Estimated by a model fitted to DFT

Compound	Functional	Remark	Work of separation per unit area [J m-2]
hexagonal MoC (10-10)/orthorhombic Ba2PdF6 (100) junction	ML-r²SCAN+rVV10	this method failed a lab check: work of separation	0.86
R-3 MgTiO3(10-14) on Fd-3m Y2Ti2O7(110)	ML-r²SCAN+rVV10	-	1.07